Calculated results with some random noise added

At the approximate HSE06 level, an In–vacancy defect pair (In(Ga)–v(Ga)) in beta-Ga2O3 (remark: In_Ga–v_Ga can rearrange into a lower defect) shows a transition level above valence band (-1/-2) of 1.99 eV.
At the approximate HSE06 level, an Al–Y defect pair (Al(Hf)–Y(Hf)) in monoclinic HfO2 (remark: the host may rearrange around Al_Hf–Y_Hf(0)) shows a transition level above valence band (0/-2) of 1.13 eV.
At the approximate HSE06 level, Y on Zr's site next to a vacancy of O in HfZrO4 (space group Pc) (an ordered alloy) shows a binding energy (positive if they attract) (Y_Zr(-1) + v_O(+2) → Y_Zr–v_O(+1)) of 0.32 eV.
At the approximate HSE06 level, a Cl–Ga defect pair (Cl(O)–Ga(Al)) in alpha-Al2O3 (space group R-3c) shows a binding energy (positive if they attract) (between neutral defects) of 1.64 eV.